# ML estimates for possibly hypothetical materials

crystal, theory, remark, result
MoB/AlGaN2 (0001) Schottky contact, ML-r²SCAN, -, interface energy 2.19 J/m²
amorphous S63Ge21In16 oxide, ML-r²SCAN+rVV10, a learned potential made the glass, formation energy -1.80 eV/atom